Neural-network predictions for real and hypothetical materials.

ML-r²SCAN gives Co23Zr6 (Fm-3m, No. 225) an ε2 at 1.5 eV excluding the intraband (Drude) term of 33.9.
ML-r²SCAN gives BeSnY (P-6m2, No. 187) an ε2 at 1.5 eV excluding the intraband (Drude) term of 16.0.
ML-r²SCAN predicts that AgPd6Zr (P4/mmm, No. 123) has an ε2 at 1.5 eV excluding the intraband (Drude) term of 18.7.
ML-r²SCAN predicts that Ni2EuGe2 (P6/mmm, No. 191) has an ε2 at 1.5 eV excluding the intraband (Drude) term of 14.7.
ML-r²SCAN gives Ga2Zn3Sr2 (C2/m, No. 12) an ε2 at 1.5 eV excluding the intraband (Drude) term of 21.1.
ML-r²SCAN predicts that Zn4Pd2Y (P4_2/mnm, No. 136) has an ε2 at 1.5 eV excluding the intraband (Drude) term of 21.5.
ML-r²SCAN gives Sc2Ru2Sn (Immm) an ε2 at 1.5 eV excluding the intraband (Drude) term of 24.6.
ML-r²SCAN predicts that In2AlHf5 (Pmma, No. 51) has an ε2 at 1.5 eV excluding the intraband (Drude) term of 27.1.
ML-r²SCAN gives Sc8Nb3V3P2C6 (P42/mmc) an ε2 at 1.5 eV excluding the intraband (Drude) term of 20.0.
ML-r²SCAN gives Mg2In6AuZn (Pmmn) an ε2 at 1.5 eV excluding the intraband (Drude) term of 42.1.
ML-r²SCAN gives DyRhSb (Pnma) an ε2 at 1.5 eV excluding the intraband (Drude) term of 13.7.
ML-r²SCAN gives LaNb12Al4Co2Sn3 (I-4m2) an ε2 at 1.5 eV excluding the intraband (Drude) term of 31.0.